AsCu₄In₂P₃ in P4̄m2
functional: ML-r²SCAN
daylight transmission at 10 nm thickness: 30 %

ZrAl2 in P63/mmc
functional: ML-r²SCAN
daylight transmission at 10 nm thickness: 18 %

C₂GeIn₆ in C2/m
functional: ML-r2SCAN+rVV10
daylight transmission at 10 nm thickness: 17 %

Pd₃PtZn in C2/c
functional: ML-r²SCAN
daylight transmission at 10 nm thickness: 22 %

Ag₃Al₄Ca₂Pd in P4̄m2
functional: ML-r²SCAN
daylight transmission at 10 nm thickness: 38 %

PtIr3Zn8 in Fmmm
functional: ML-r²SCAN
daylight transmission at 10 nm thickness: 31 %

Cu₃Mg₂Sr₂₅Zn₇ in I4mm
functional: ML-r²SCAN
daylight transmission at 10 nm thickness: 53 %

Au₂SrTl₃ in P6/mmm
functional: ML-r²SCAN
daylight transmission at 10 nm thickness: 31 %

Ca₆Ga₆Ir₈NiSn₃ in P3
functional: ML-r²SCAN
daylight transmission at 10 nm thickness: 28 %

AuGa₄GeHf₆Ti₆ in Cm
functional: ML-r²SCAN
daylight transmission at 10 nm thickness: 24 %

Bi₄SnY₅ in I4/m
functional: ML-r2SCAN+rVV10
daylight transmission at 10 nm thickness: 41 %

AlCoScSi₂ in I4̄m2
functional: ML-r²SCAN
daylight transmission at 10 nm thickness: 24 %

NbMg2 in Pnma
functional: ML-r²SCAN
daylight transmission at 10 nm thickness: 22 %

P₄Sc₃Ti in P6̄m2
functional: ML-r²SCAN
daylight transmission at 10 nm thickness: 31 %

Hf2AlAu in P4/mmm
functional: ML-r²SCAN
daylight transmission at 10 nm thickness: 31 %

Co₈SrY₃ in P3m1
functional: ML-r²SCAN
daylight transmission at 10 nm thickness: 21 %

Ag₂AuSr₂ in Amm2
functional: ML-r²SCAN
daylight transmission at 10 nm thickness: 42 %

Ca2Ga7Sn in P-4m2
functional: ML-r²SCAN
daylight transmission at 10 nm thickness: 15 %

Na₂TeY₄Zn in P2/m
functional: ML-r²SCAN
daylight transmission at 10 nm thickness: 40 %

GeIrNiY in F4̄3m
functional: ML-r²SCAN
daylight transmission at 10 nm thickness: 29 %

Ir₄PdTa₅ in P4/mmm
functional: ML-r²SCAN
daylight transmission at 10 nm thickness: 21 %

Al₁₄Ir₁₉Si₂₈ in I4/mmm
functional: ML-r²SCAN
daylight transmission at 10 nm thickness: 39 %

Ca7SiGe2N2 in P-3m1
functional: ML-r²SCAN
daylight transmission at 10 nm thickness: 41 %

Cu3Te2 in C2/m
functional: ML-r2SCAN+rVV10
daylight transmission at 10 nm thickness: 52 %

Ba₂Ga₂Y in P2₁
functional: ML-r²SCAN
daylight transmission at 10 nm thickness: 31 %

MgPd₂Zr in P4/mmm
functional: ML-r²SCAN
daylight transmission at 10 nm thickness: 43 %

Ca₂Mn₄O in C2/m
functional: ML-r²SCAN
daylight transmission at 10 nm thickness: 37 %

AlGeLaPt₂ in P4/nmm
functional: ML-r²SCAN
daylight transmission at 10 nm thickness: 39 %

CuLaZrTe4 in Imma
functional: ML-r²SCAN
daylight transmission at 10 nm thickness: 42 %

AgGaZn in P4/mmm
functional: ML-r²SCAN
daylight transmission at 10 nm thickness: 16 %

Ca₂MoNi₉ in P4/mmm
functional: ML-r²SCAN
daylight transmission at 10 nm thickness: 16 %

La3RuIn in P63/mmc
functional: ML-r²SCAN
daylight transmission at 10 nm thickness: 23 %